Compound & Functional & Remark & Work of separation [J/m²] \\
\hline
RbLuS$_2$ (10-11)/silver aluminum selenide (101) stack & ML-r2SCAN+rVV10 & this method failed a lab check & 0.63 \\
zirconium disilicide (010)/zinc oxide (0001)A stack & ML-r2SCAN+rVV10 & this method failed a lab check & 3.04 \\
platinum (100)/barium orthovanadate (0001) stack & ML-r2SCAN+rVV10 & this method failed a lab check & 0.77 \\
calcium chloride (100)/beryllium oxide (10-10) stack & ML-r2SCAN+rVV10 & this method failed a lab check & 0.51 \\
Ti$_5$Al$_2$C$_3$ (0001)/barium stannate (110) stack & ML-r2SCAN+rVV10 & this method failed a lab check & 4.46 \\
gallium germanium telluride (0001)/yttrium oxyorthogermanate (10-1) stack & ML-r2SCAN+rVV10 & this method failed a lab check & 0.30 \\
tantalum dioxide (100)/barium iodide (001) stack & ML-r2SCAN+rVV10 & this method failed a lab check & 0.58 \\
molybdenum trioxide (100)/lanthanum borate (101) stack & ML-r2SCAN+rVV10 & this method failed a lab check & 0.42 \\
tetragonal zirconia (100)/lithium selenide (110) stack, lattice match 3 & ML-r2SCAN+rVV10 & this method failed a lab check & 1.17 \\
R-3m KLuS2(0001) on P-3m1 La2O3(0001) & ML-r2SCAN+rVV10 & this method failed a lab check & 0.26 \\
tetragonal barium titanate (100)/manganese selenide (100) stack & ML-r2SCAN+rVV10 & this method failed a lab check & 1.33 \\
InGa$_3$N$_4$ (010) [wurtzite (11-20)]/magnesium (0001) stack & ML-r2SCAN+rVV10 & this method failed a lab check & 1.89 \\
praseodymium oxyiodide (001)/gallium arsenide (111)B stack & ML-r2SCAN+rVV10 & this method failed a lab check & 0.26 \\
Sb$_2$Te (0001)/sodium chloride (100) stack & ML-r2SCAN+rVV10 & this method failed a lab check & 0.21 \\
MgAg (100)/sodium selenide (111) stack & ML-r2SCAN+rVV10 & this method failed a lab check & 0.50 \\
aluminum nitride (10-10)/hexagonal molybdenum ditelluride (0001) stack & ML-r2SCAN+rVV10 & this method failed a lab check & 0.49 \\
Ru$_2$B$_3$ (10-10)/YAG (110) stack & ML-r2SCAN+rVV10 & this method failed a lab check & 2.18 \\
P3121 Te(10-10) on I-42d AgInTe2(001) & ML-r2SCAN+rVV10 & this method failed a lab check & 0.33 \\
R-3m SrSn2As2(0001) on Fm-3m Rb2Se(111) & ML-r2SCAN+rVV10 & this method failed a lab check & 0.25 \\
P63/mmc InGaO3(0001) on Pm-3m NbRh3(100) & ML-r2SCAN+rVV10 & this method failed a lab check & 2.87 \\
manganese arsenide (10-10)/HfRu (110) stack & ML-r2SCAN+rVV10 & this method failed a lab check & 2.87 \\
TaRu (111)/cobalt distannide (101) stack & ML-r2SCAN+rVV10 & this method failed a lab check & 3.30 \\
molybdenum trioxide (100)/copper gallium sulfide (110) stack & ML-r2SCAN+rVV10 & this method failed a lab check & 0.39 \\
PdCoO$_2$ (01-12)/rhombohedral molybdenum disulfide (0001) stack & ML-r2SCAN+rVV10 & this method failed a lab check & 0.63 \\